Estimates, from a fitted model

Columns: ML-estimated band gap E_g [electronvolts]; ML-estimated modulus of compression [gigapascals]; ML-estimated average atomic volume [Å³ per atom]; ML-estimated modulus of rigidity [GPa]
TiCoTeO6, 2.20, 160, 11.00, 77
Li4Ni0.02Sn0.98O4, 4.18, 80, 10.29, 51
CeInO3, 2.69, 150, 14.05, 59
Zn0.55S0.61Ga0.39P0.45, 2.50, 75, 20.1, 40.4
Ga2NiTe4, 0.56, 34, 27.2, 18.2
GeSe0.96S0.04, 1.20, 36, 22.9, 19.5
Cu1.94Ag0.06GeSe3, 0.90, 63, 21.7, 23.7
Pb3Hf0.75P1.25S8, 2.12, 33, 24.0, 16.5
CsPrP2S6, 3.22, 24, 25.8, 12.7
AlBiSe3, 1.11, 34, 26.9, 15.5
Co0.15Zn0.85InGaSe4, 2.06, 42, 25.4, 21.9
Ag2S0.7O0.3, 1.00, 65, 17.82, 15.3
Rb2SnBr5.6I0.4, 2.39, 12, 35.1, 6.4
Co2S0.05O2.95, 1.49, 210, 9.38, 85
Cu1.6Ag0.4BaSiS4, 3.06, 68, 21.3, 28.3
Ca2La2O3Se2, 3.30, 73, 20.5, 37.4